Properties predicted by machine learning (not simulated directly).

crystal, symmetry, functional, distance to the next valence band [eV]
LaAlCd4Hg3Se4S6, P21/c, ML-r²SCAN+rVV10, 0.003
Sb1 Se3 Tl1, No. 9, ML-r²SCAN, 0.079
(O10H6)(O8H4Sb2), P-1, ML-r²SCAN+rVV10, 0.043
ordered Sr0.75Ca0.25Te, No. 123, ML-r²SCAN+rVV10, 0.000